1. Sc2AuZn2 [I4mm], (110) surface: ML-r2SCAN meta-GGA surface energy 1.30 J/m²
2. lanthanum scandate/calcium stannate heterostructure, pseudomorphic on LaGa0.25Sc0.75O3(001): an ML model of a dielectric-dependent hybrid+SOC (remark: this method failed a lab check) hole barrier from the first layer into the second 0.78 eV